# Machine-learning estimates for real and hypothetical materials (not calculations)

| compound | space group | system | method | remark | result |
|---|---|---|---|---|---|
| BaCdTe2 | I4/mcm | (001) facet, from the bulk band edges | ML-r²SCAN+rVV10 | - | IP 5.36 eV |
| VN4 | C2/c | - | ML-r²SCAN | without LO-TO splitting | ω_max(Γ) 2279 1/cm |
| CaZnO2 | Cm | - | ML-r²SCAN | - | static relative permittivity 9.0 |
| Ga0.5In0.5As/Al0.375In0.625P heterostructure, coherently strained to (110)-oriented Al0.375Ga0.625P | - | - | ML-HSE06+SOC | this method failed a lab check | electron barrier from In0.5Ga0.5As into In0.625Al0.375P 0.25 eV |